Estimated by a model fitted to DFT

{"compound": "film of FeCo(110) on NiS(112̄0)", "method": "ML-predicted r²SCAN+rVV10", "interface separation energy [J/m2]": 3.1}
{"compound": "film of V₂C(110) on TaNi₃(010)", "method": "ML-predicted r²SCAN+rVV10", "interface separation energy [J/m2]": 5.49}
{"compound": "P-3m1 SiTe2(0001) on Fm-3m KBr(100)", "method": "ML-predicted r²SCAN+rVV10", "remark": "this method failed a lab check: work of separation", "interface separation energy [J/m2]": 0.2}
{"compound": "Fm-3m LaSb(100) on I4/mmm NbGa3(001)", "method": "ML-predicted r²SCAN+rVV10", "interface separation energy [J/m2]": 1.58}
{"compound": "film of LaCd(110) on TmMg(100)", "method": "ML-predicted r²SCAN+rVV10", "interface separation energy [J/m2]": 1.91}
{"compound": "F-43m BP(110) on Pnma BeAl2O4(010)", "method": "ML-predicted r²SCAN+rVV10", "interface separation energy [J/m2]": 1.48}
{"compound": "film of Mo₃Te₄(101̄1) on CuInO₂(011̄2)", "method": "ML-predicted r²SCAN+rVV10", "remark": "this method failed a lab check: work of separation", "interface separation energy [J/m2]": 0.53}
{"compound": "film of Rh₂S₃(100) on BaZnOS(001)", "method": "ML-predicted r²SCAN+rVV10", "interface separation energy [J/m2]": 0.58}
{"compound": "TiAl(101) on top of HfSi(210) (FeB type)", "method": "ML-predicted r²SCAN+rVV10", "remark": "this method has passed no lab check, and failed one on pairs that react", "work of interfacial separation per unit area [J/m2]": 3.04}
{"compound": "P-3m1 HfTe2(0001) on Cmcm DyCl3(021)", "method": "ML-predicted r²SCAN+rVV10", "remark": "this method failed a lab check: work of separation", "interface separation energy [J/m2]": 0.17}
{"compound": "Fm-3m TiC(100) on Fd-3m LaMg2(100)", "method": "ML-predicted r²SCAN+rVV10", "interface separation energy [J/m2]": 2.22}
{"compound": "film of MgB₂(101̄0) on BaAg₂(112)", "method": "ML-predicted r²SCAN+rVV10", "interface separation energy [J/m2]": 2.01}
{"compound": "film of CoSi(110) on Rh₂P(110)", "method": "ML-predicted r²SCAN+rVV10", "interface separation energy [J/m2]": 3.03}
{"compound": "film of SrTiO₃(110) on Bi₂SiO₅(110)", "method": "ML-predicted r²SCAN+rVV10", "interface separation energy [J/m2]": 1.16}
{"compound": "I41/amd Sn(100) on P21/c NdS2(100)", "method": "ML-predicted r²SCAN+rVV10", "remark": "this method failed a lab check: work of separation", "interface separation energy [J/m2]": 0.73}
{"compound": "Fm-3m YB12(100) on P-3m1 AgScSe2(10-14)", "method": "ML-predicted r²SCAN+rVV10", "remark": "this method failed a lab check: work of separation", "interface separation energy [J/m2]": 1.13}
{"compound": "film of Yb(111) on CaH₂(011)", "method": "ML-predicted r²SCAN+rVV10", "remark": "this method failed a lab check: work of separation", "interface separation energy [J/m2]": 1.06}
{"compound": "film of MoP(101̄1) on TmMg(110)", "method": "ML-predicted r²SCAN+rVV10", "interface separation energy [J/m2]": 3.39}
{"compound": "P6/mmm NbB2(10-11) on P63/mmc C(0001)", "method": "ML-predicted r²SCAN+rVV10", "interface separation energy [J/m2]": 0.4}
{"compound": "P63/mmc AuSn(0001) on Pnma Cr3C(010)", "method": "ML-predicted r²SCAN+rVV10", "interface separation energy [J/m2]": 3.58}
{"compound": "film of Zr₃Si(100) on Ba₄Sb₂O(001)", "method": "ML-predicted r²SCAN+rVV10", "remark": "this method failed a lab check: work of separation", "interface separation energy [J/m2]": 1.46}
{"compound": "film of Sc₅Si₃(0001) on CuAl₂(101)", "method": "ML-predicted r²SCAN+rVV10", "interface separation energy [J/m2]": 2.89}
{"compound": "film of MgO₂H₂(0001) on AlN(0001)B", "method": "ML-predicted r²SCAN+rVV10", "interface separation energy [J/m2]": 1.59}
{"compound": "Fm-3m Ca(100) on Pm-3m CoGa(110)", "method": "ML-predicted r²SCAN+rVV10", "interface separation energy [J/m2]": 2.03}
{"compound": "film of Cu(100) on TbN(100)", "method": "ML-predicted r²SCAN+rVV10", "remark": "this method failed a lab check: work of separation", "interface separation energy [J/m2]": 1.79}
{"compound": "Pm-3m Ni3Si(110) on Pm-3m CuAu3(111)", "method": "ML-predicted r²SCAN+rVV10", "interface separation energy [J/m2]": 3.37}
{"compound": "film of Mo₅Si₃(100) on HgPo(100)", "method": "ML-predicted r²SCAN+rVV10", "interface separation energy [J/m2]": 2.78}
{"compound": "P4/mmm FePt(001) on F-43m TiPtSn(100)", "method": "ML-predicted r²SCAN+rVV10", "remark": "this method failed a lab check: work of separation", "interface separation energy [J/m2]": 3.79}
{"compound": "film of Tm₂O₂S(011̄1) on TlF₃(010)", "method": "ML-predicted r²SCAN+rVV10", "interface separation energy [J/m2]": 1.32}
{"compound": "film of Co₂FeSi(100) on W₂B(211)", "method": "ML-predicted r²SCAN+rVV10", "interface separation energy [J/m2]": 5.02}
{"compound": "film of NaBr(100) on BaCu₂S₂(100)", "method": "ML-predicted r²SCAN+rVV10", "interface separation energy [J/m2]": 0.58}
{"compound": "film of YRh₂(100) on CrB₄(101)", "method": "ML-predicted r²SCAN+rVV10", "interface separation energy [J/m2]": 3.77}